ML estimates for possibly hypothetical materials (not first-principles results):

Crystal, Symmetry, System, Functional, Remark, Result
NaCrTiO4, P21/c, Cr vacancy, ML-r²SCAN with HSE06 band edges, further charges may be stable, (0/−) level relative to the valence band maximum 1.18 eV
CsRh5S8(11-2), "C2/m, No. 12", -, ML-r²SCAN, -, specific surface energy 0.64 J m⁻²
Pd solute in Ta at 850 K, -, -, ML-r²SCAN, -, free energy change per solute atom on segregation from the bulk to grain boundaries -0.51 eV
FeMo3, "Pm-3m, No. 221", "Mo vacancy migration, path: the easiest", ML-r²SCAN on a learned potential's paths, -, Em 1.30 eV